| crystal | space group | system | functional | remark | result |
|---|---|---|---|---|---|
| TiGe2 on 4H-SiC(0001) | - | - | ML-r2SCAN with HSE06 band edges | this method failed a lab check | barrier height Φ_Bn 1.15 eV |
| ZnHf4N5 | I4/m | neutral missing N atom (VN), in the nitrogen-rich limit | ML-DFT-r2SCAN | - | defect formation enthalpy ΔH_f 3.36 eV |
| film of Na(110) on thortveitite-type Sc2Si2O7(111) | - | - | ML-r2SCAN+rVV10 | this method failed a lab check | interface separation energy 0.59 J m-2 |
| amorphous Si68S32 oxide | - | - | ML-DFT-r2SCAN | a learned potential made the glass | DC dielectric constant 4.22 |
| ordered Ba0.5Sr0.5Sb2 | Pm | - | ML-r2SCAN+rVV10 | - | shear elastic modulus 19.9 GPa |
| Ba2VN3(110) slab | C2/c | from the bulk band edges | ML-DFT-HSE06 | - | ionization potential (IP) 2.70 eV |
| Fe12Si3Hf | Im-3m | - | ML-DFT-PBEsol | - | shear elastic modulus 102 GPa |
| SiO2/HfO2 (amorphous, oxide dipole layer with Po/Sc = 75/25) | - | - | ML-DFT-r2SCAN | a learned potential made the glass; this method failed a lab check; the HfO2 is largely crystalline | threshold voltage shift -0.777 V |
| ScNbZnFe4Co4Ni | Pm | - | ML-DFT-r2SCAN | - | E_f -0.09 eV/atom |
| Hf2NBi | P6_3/mmc | - | ML-DFT-r2SCAN | - | E_f -0.90 eV/atom |
| glassy (Si0.54Ge0.46)O2 | - | - | ML-r2SCAN+rVV10 | a learned potential made the glass | E_form -2.40 eV/atom |
| HgCd2O3 | R-3m | O-site C (CO) | ML-r2SCAN with HSE06 band edges | further charges may be stable | (+1/0) donor level above the valence band 1.22 eV |
| AlP/GaAs0.75Sb0.25 on Si0.40625Ge0.59375(001) | - | - | ML-HSE06 + spin-orbit coupling | this method failed a lab check | CBO (GaAs0.75Sb0.25 − AlP) 0.45 eV |
| ZnCd2Ru2PtBr18 | P-31c | - | ML-DFT-r2SCAN | without LO-TO splitting | highest Γ-point phonon frequency 257 1/cm |
| SrBeSi2Po6 | C2/c | - | ML-r2SCAN+rVV10 | - | valence-band hole effective mass 0.48 m_0 |
| film of TiN(001) on rock salt-type KCl(110) | - | - | ML-r2SCAN+rVV10 | this method failed a lab check | interface separation energy 0.36 J m-2 |
| TaB2(10-12)/BaSe(100) interface | - | - | ML-r2SCAN+rVV10 with HSE06 band edges | this method failed a lab check | barrier height Φ_Bn 0.35 eV |
| LiNbO3 | R-3 | - | ML-r2SCAN+U | - | shear elastic modulus 39.7 GPa |
| Fm-3m NaF(100) on P4/nbm BaAl2Te4(100) | - | - | ML-r2SCAN+rVV10 with HSE06 band edges | - | VBO (NaF − BaAl2Te4) -3.37 eV |
| maleevite (BaSi2B2O8) | - | - | ML-DFT-r2SCAN | without LO-TO splitting | highest Γ-point phonon frequency 1257 1/cm |
| Zr3N2H | P6_3/mmc | - | ML-DFT-PBEsol | - | K_0 209 GPa |
| Ca3B6Se8O4 | P1 | - | ML-DFT-r2SCAN | - | static relative permittivity 10.1 |
| HfZr2InN(211) slab | P4/mmm | - | ML-DFT-r2SCAN | - | vacuum work function 3.48 eV |
| melt-quenched amorphous Ni3Al | - | - | ML-DFT-r2SCAN | a learned potential made the glass | ρ 7.47 g/cm3 |